Approximate values: calculated results with some random noise added.

[approximate r2SCAN meta-GGA] The free energy of segregation to grain boundaries for Ru solute in Ti at 400 K is -0.83 eV.
With exchange and correlation described by approximate r2SCAN meta-GGA, the migration barrier (along [0 0 1]) for interstitial magnesium (Mg_i) diffusion in GeO2 (P42/mnm, rutile, 2+ charge state) is 0.59 eV.
If approximate r2SCAN meta-GGA is used for the gold–vacancy pair moving on the rhodium sublattice in Rh (Fm-3m, fcc), the resulting vacancy formation energy is 1.86 eV.
Within approximate HSE06 hybrid DFT, the binding energy (positive if they attract) (Ga_As(0) + S_As(+1) → Ga_As–S_As(+1)) for Ga on As's site next to S on As's site in zinc-blende GaAs (F-43m) comes to about 0.48 eV.
At the approximate HSE06 + spin-orbit coupling level, the hole barrier from the first layer into the second for Al0.625Ga0.375As/In0.5Al0.5P on GaAs(001) is about 0.56 eV.
The approximate HSE06 + spin-orbit coupling hole barrier from the first layer into the second for the InxAl1−xN (x = 0.0625)–AlxGa1−xN (x = 0.75) heterointerface on GaN(0001) (remark: this method failed a lab check: barrier for holes) is about 0.02 eV.
With approximate r²SCAN+rVV10 with HSE06 band edges, the conduction offset (film less substrate) for t-ZrO2(001)/cubic MgAl2O4(100) is -0.67 eV.
Q: What is the approximate r²SCAN (VASP, relaxed, k points: 4) segregation energy from the bulk for the S-doped a-Ti0.50Ge0.50/Ge contact (sample 2, dopant on Ge site 7 in the film, coordination 4 Ti + 1 Ge)? A: about -3.37 eV.
If approximate HSE06 + spin-orbit coupling is used for InP/In0.625Al0.3125Ga0.0625As0.75P0.25 on InP(001), the resulting hole barrier from the first layer into the second is -0.1 eV.
